Estimates, from a fitted model

# ML-estimated energy gap [electron volts]; ML-estimated melting point T_m [kelvin]; ML-estimated volume per atom [Å³]; ML-estimated thermal conductivity [W/(m K)]
Li₀.₉₆Zn₀.₀₄NbO₃, 3.85, 1504, 10.63, 3.82
HoPb₃RbS₂Se₆, 1.20, 994, 28.6, 0.496
ZrP2Se6, 1.68, 987, 27.1, 1.95
Li₄.₁₂Cr₀.₈₈TeO₆, 2.76, 1439, 9.24, 2.24
BaBiFO₂, 3.43, 1363, 18.43, 1.30
Br₆Cs₂Hf, 4.20, 1123, 35.5, 0.54
As₁₃Li₉Se₂₆Zr, 1.40, 751, 23.3, 0.97
DyKMgO₃, 5.75, 1923, 14.19, 3.46
Sr₁.₉₅Ca₀.₀₅ZnAsSb (Cmc2₁), 0.89, 1354, 29.3, 1.02
EuH3(CdO2)3, 2.87, 1161, 11.65, 2.77
Ti₀.₈Zr₀.₂S₂, 0.76, 1379, 19.82, 3.69
Ba₁.₇₂₄H₂.₄₄₇Cl₀.₉₉Mn₀.₀₁, 2.90, 1082, 21.3, 1.92
KO₅TaTi, 3.41, 1692, 14.13, 2.13
Cs₄F₃Sb₂, 1.33, 813, 33.7, 0.68
Zn₁.₀₅Mn₁.₉₅O₄, 2.06, 1791, 10.76, 4.90
Zn₀.₃Cu₁.₇O, 1.98, 1349, 12.65, 2.47
Ag₁.₉₄Cu₀.₀₆HgSnS₄, 1.29, 1086, 24.2, 0.69
MgNiPb2O6, 1.65, 1469, 11.85, 4.02
BaLa2MgO5, 4.97, 2087, 15.28, 1.97
As₂CdIn₄P₂Se, 0.89, 1254, 26.8, 4.54
Cs2KScO0.2I5.8, 2.95, 863, 44.6, 0.431
Ba₀.₈Pd₀.₂Ga₂GeSe₆, 2.14, 1145, 26.5, 0.65
SrMg0.4Cd0.6SnSe4, 2.02, 1171, 28.6, 0.60
As₂Cs₃In (P1̄), 1.07, 908, 41.0, 0.63